# Predictions of a model fitted to DFT for known or invented materials

Q: What does ML-r²SCAN with HSE06 band edges give for a Ca-on-Al antisite (Ca<sub>Al</sub>) in cubic Ca<sub>3</sub>AlSb<sub>3</sub> [P23] (in the growth that favours it most) (remark: further charges may be stable)?
A: The formation energy E<sub>f</sub> of the defect with charge -1 for a Fermi level at the top of the valence band is 1.62 eV.